Calculated results with some random noise added

Calculations on the nearest-neighbour configuration of substitutional C on the B site and a single Al atom replacing B in h-BN in P63/mmc with approximate HSE06 yield a location of ε(0/-1) above the valence band edge of 5 eV.

With approximate HSE06, we obtain for the first-neighbour pair formed by W at a site normally held by Hf and La at a site normally held by Zr in Hf0.5Zr0.5O2 in hafnia's polar orthorhombic form, with Hf and Zr in alternate (001) planes a complex binding energy, La_Zr(0) + W_Hf(+2) → La_Zr–W_Hf(+2) of 0.24 eV.